Surrogate-model predictions

Calculations on Fe on Al's site next to Fe on Al's site in alpha-Al2O3 (space group R-3c) with ML-predicted HSE06 yield a binding energy (positive if they attract) (Fe_Al(+1) + Fe_Al(+1) → Fe_Al–Fe_Al(+2)) of -0.21 eV.
With surrogate HSE06, we obtain for the Fe–Li complex (FeGa–LiIn) in IGZO (space group P2/m) (atomically ordered alloy) (remark: shallow levels aren't counted) a transition level above valence band (+2/+1) of 0.04 eV.